# Machine-learning estimates for possibly hypothetical materials (not first-principles results)

At the ML-r2SCAN meta-GGA level, Mn5SiB2 (space group I4/mcm) shows a mean linear thermal expansion at 300 K of 10 ppm/K. According to ML-r2SCAN+rVV10, Er and S on each other's sites in ErMo6S8 (space group R-3) (charge: 0) has an energy to exchange two nearby atoms of 6.4 eV. According to ML-r2SCAN meta-GGA, Cr and K on each other's sites in K2Cr3O10 (space group P21/c) (charge: 0) has an energy to exchange two nearby atoms of 4.9 eV. According to ML-r2SCAN+rVV10, amorphous B40C27N33 at 3.014 g/cm³ (remark: a learned potential made the glass) has a formation energy of -0.3 eV/atom. According to ML-r2SCAN meta-GGA, Br in Pd at 600 K has a free energy of segregation to grain boundaries of -0.8 eV. At the ML-r2SCAN meta-GGA level, Zr10PtSn5(110) (space group I422) shows an adsorption energy of OOH by r2SCAN of 1.5 eV. At the ML-r2SCAN+rVV10 with HSE06 band edges level, the BiOF(001) [P4/nmm]/ZnGeN2(010) [Pna21] heterointerface shows a valence offset (film less substrate) of -1.7 eV. At the ML model of the study of adsorption in HSE06+D4 (starting from r2SCAN's structures) level, Cu13Ir2(113) (space group P-1) shows an adsorption energy of COOH by HSE06+D4 of -1.5 eV. According to ML-r2SCAN+rVV10, Ta0.91Mg0.05Zr0.04O2.4 glass (remark: a learned potential made the glass) has a formation energy of -3.1 eV/atom. According to ML-r2SCAN+D3, As0.33Te0.32Si0.28S0.07 glass (remark: a learned potential made the glass) has an estimated gap without tail states of 1.4 eV. At the ML-r2SCAN meta-GGA level, Ge0.54Se0.37Si0.09 glass (remark: a learned potential made the glass) shows a static dielectric constant of 18. According to an ML model of the study of a defect (r2SCAN, against HSE06's band edges), an I dopant on a Te site (I(Te)) in Al2SiTe (space group I-42d) (remark: further charges may be stable) has a defect's formation energy in mid-gap, under the growth that favours it of 0.9 eV. At the ML-r2SCAN meta-GGA level, Sr2Cu2ThS5 (space group C2/m) shows an estimated band gap of 1.1 eV. At the ML-r2SCAN+rVV10 with HSE06 band edges level, CoSi(100) [P213]/RbIO3(11-20) [R3m] (remark: this method failed a lab check) shows an electron barrier of 0.9 eV. According to ML-HSE06 hybrid DFT, amorphous Si47Ta26Al27 oxide (remark: a learned potential made the glass) has an estimated gap with tail states of 4.9 eV. At the ML-r2SCAN+rVV10 level, the (100) surface of Cs2PbS2 (space group P21/c) shows an ionization energy of 3.3 eV.